Estimated by a model fitted to DFT

Ta5B6 (010) (Cmmm) grown on SnS2 (0001) (P-3m1) by surrogate r2SCAN+rVV10 (remark: this method failed a lab check: work of separation) => work of separation W_sep 1.97 J m-2
Mg (0001) (P63/mmc) grown on ZrTe2 (0001) (P-3m1) by surrogate r2SCAN+rVV10 => work of separation W_sep 0.58 J m-2
Rh (001)/rock salt-structured KCl (001) interface by surrogate r2SCAN+rVV10 (remark: this method failed a lab check: a work of adhesion's change between two substrates) => work of separation W_sep 0.58 J m-2
Rh (110) (Fm-3m) grown on BaSrTi2O6 (100) (I4mm) [perovskite (110)] by surrogate r2SCAN+rVV10 (remark: this method failed a lab check: work of separation) => work of separation W_sep 1.71 J m-2
P-421c Pd4Se(001) on I4/mcm Ta2B(001) by surrogate r2SCAN+rVV10 => work of separation W_sep 4.9 J m-2
Mg (10-11) (P63/mmc) grown on SrNbO3 (010) (Pnma) by surrogate r2SCAN+rVV10 => work of separation W_sep 1.17 J m-2
Cmcm VB(010) on Cmce LaOS(110) by surrogate r2SCAN+rVV10 (remark: this method failed a lab check: work of separation) => work of separation W_sep 2.5 J m-2
SrF2 (110) (Fm-3m) grown on CsPbBr3 (010) (Pnma) by surrogate r2SCAN+rVV10 => work of separation W_sep 0.5 J m-2
MoTe2 (001) (P21/m) grown on Hf2S (10-12) (P63/mmc) by surrogate r2SCAN+rVV10 => work of separation W_sep 1.84 J m-2
Fm-3m Co(100) on Pnma Rb2ZnCl4(001) by surrogate r2SCAN+rVV10 (remark: this method failed a lab check: work of separation) => work of separation W_sep 0.47 J m-2
FeSi2 (010) (Cmce) grown on YCrO3 (110) (Pnma) by surrogate r2SCAN+rVV10 => work of separation W_sep 1.83 J m-2
Ag (111)/ilmenite-structured ZnTiO3 (10−14) interface by surrogate r2SCAN+rVV10 (remark: this method failed a lab check: a work of adhesion's change between two substrates) => work of separation W_sep 0.79 J m-2
MoGe2 (001) (Pnma) grown on V5Si3 (100) (I4/mcm) by surrogate r2SCAN+rVV10 => work of separation W_sep 4.2 J m-2
Fm-3m ScAs(100) on I4/mcm SrS2(001) by surrogate r2SCAN+rVV10 (remark: this method failed a lab check: work of separation) => work of separation W_sep 0.99 J m-2
Pm-3m PrCd(111) on P4/nmm CaHI(001) by surrogate r2SCAN+rVV10 (remark: this method failed a lab check: work of separation) => work of separation W_sep 0.32 J m-2
Yb (111) (Fm-3m) grown on Al5C3N (0001) (P63/mmc) by surrogate r2SCAN+rVV10 (remark: this method failed a lab check: work of separation) => work of separation W_sep 1.07 J m-2